Compound, Space group, Method, Highest plasma frequency [eV]
Ag1 Ca2 Cu2 Ni2 Zr1, "P-6m2, hexagonal", ML-r2SCAN meta-GGA, 4.2